Machine-learning estimates, not calculations

| Compound | Method | Remark | Work of separation [J/m²] |
|---|---|---|---|
| rock-salt indium monotelluride (100) on half-Heusler lithium zinc nitride (100) | ML-r2SCAN+rVV10 | this method failed a lab check: work of separation | 0.7 |
| rhombohedral titanium(III) oxide (0001) on hexagonal lithium arsenide (10-10) | ML-r2SCAN+rVV10 | this method failed a lab check: work of separation | 1.4 |